Surrogate-model predictions

ML-r2SCAN+rVV10 run on tetragonal titanium hydride (112)/orthorhombic silicon diselenide (010) stack (remark: this method failed a lab check: work of separation) finished: work of separation (WoS) = 0.52 J/m^2
ML-r2SCAN+rVV10 run on orthorhombic dicalcium stannide (001)/hexagonal magnesium telluride (112̄0) stack finished: work of separation (WoS) = 0.77 J/m^2